These calculated values have been blurred a little, so none is exact

Formula & System & Method & Remark & Binding energy for E_F pinned at the host's own trapped hole's level [eV] \\
\hline
monoclinic HfO2 & 1NN complex of substitutional Ca on the Hf site with Y on the Hf sublattice & approximate HSE06 & the host may rearrange around Ca_Hf–Y_Hf(0); the host may rearrange around Ca_Hf(0); the host may rearrange around Y_Hf(+1) & 0.81 \\